Estimates, from a fitted model

Each compound, then its ML-estimated band gap [eV]
Ir0.02Kr0.98 (space group Fm-3m) 10.40
NiW0.96Te0.04O4 2.89
CsSb0.8Bi0.2Se2 1.20
CuI2 1.48
SmFe(SbO4)2 2.40
Li2HoAg3Te4 1.15
Ba2Fe3P0.5As1.5O2 (space group I4/mmm) 0.40
Bi0.4Ga1.6FeS4 1.31
CoO2(SN)2 2.76
Ag2BaSiS4 2.40
LaAsSe 0.77
Li3TlIn2Se5 2.17
CBr2O 4.55
KCdNi0.15As0.85 0.55
Co2Ga2S5 1.77
Sb0.76Bi0.24OI 1.91
ZrSe1.7S0.3 1.15
Al4Si9P12C3 1.79
Li2Yb2CrP11O33 3.78
K6InCo2S4Cl5 2.37
BaNdAgTe3 1.47
CsSn0.93Ge0.07Br3 1.80
CsMn6P7O24 5.50
Er4Cu5Mn2O18 1.11